Machine-learning estimates, not calculations

According to ML-predicted HSE06, In substituting for Al paired with the Ca_Al substitutional defect at nearest-neighbour distance in α-Al2O3 has a E_B (neutral) of 0.15 eV.
At the ML-HSE06 level, the S_Ge-Mn_i pair in diamond-cubic Ge (Fd-3m) shows a binding energy of the 0 complex of 1.31 eV.
According to ML-HSE06, I on O's site next to Y on Hf's site in monoclinic HfO2 (P21/c) has a binding energy (attraction positive) for I_O(+5) + Y_Hf(-1) → I_O–Y_Hf(+4) of 1.55 eV.
At the surrogate HSE06 level, the B_Si-O_i pair in 3C-SiC (F-43m) shows a binding energy with pair and constituents neutral of 1.52 eV.
At the ML-HSE06 level, lithium in place of one gallium atom paired with a vacancy on the gallium site in β-Ga2O3 shows a neutral complex dissociation energy of 1.56 eV.
According to ML-estimated HSE06, substitutional Zn on the Si sublattice next to a Be atom at an interstitial site in silicon has a defect-pair binding energy for Zn_Si(-1) + Be_i(+1) → Zn_Si–Be_i(0) of 2.24 eV.
According to surrogate HSE06, a single B atom replacing Ga paired with Te occupying one N site at nearest-neighbour distance in hexagonal GaN has a binding energy (positive if they attract) (B_Ga(0) + Te_N(+1) → B_Ga–Te_N(+1)) of 1.21 eV.
According to surrogate HSE06, a complex of Na on the In sublattice and N at an interstitial site at nearest-neighbour separation in cubic In2O3 has a complex binding energy with E_F at mid-gap of 2.7 eV.
According to ML-estimated HSE06, Sn occupying one Ti site and an interstitial K atom side by side in rutile TiO2 has a binding energy for Sn_Ti(0) + K_i(+1) → Sn_Ti–K_i(+1) of -0.04 eV.
At the estimated HSE06 level, a complex of substitutional tantalum on the molybdenum sublattice and a Co_i interstitial in bulk 2H-MoS2 shows a neutral-state association energy of 1.72 eV.
At the ML-HSE06 level, a single Be atom replacing Zn paired with a single Zn atom replacing Ga at nearest-neighbour distance in InGaZnO4 (P2/m) (an ordered alloy) shows a binding energy (positive if they attract) (Be_Zn(+1) + Zn_Ga(0) → Be_Zn–Zn_Ga(+1)) of 0.25 eV.